Q: What does ML-r²SCAN+rVV10 give for amorphous AlSiZrOx (Al:Si:Zr = 55:39:6) (remark: a learned potential made the glass)?
A: The formation energy per atom is -3.1 eV atom⁻¹.

Q: What does ML-DFT (r2SCAN) give for the TaNi₂Ga/germanium (111) interface?
A: The interface energy per unit area is 0.7 J m⁻².

Q: What does ML-r²SCAN+rVV10 give for orthorhombic LiBa₁₄Sb₇O₄ (No. 62)?
A: The m_h is 0.9 m₀.

Task: estimate the ML-PBE0 result for RbBiO2 (Pbcn) (remark: without LO-TO splitting).
Answer: maximum zone-center phonon frequency (no LO-TO splitting) 611 cm^-1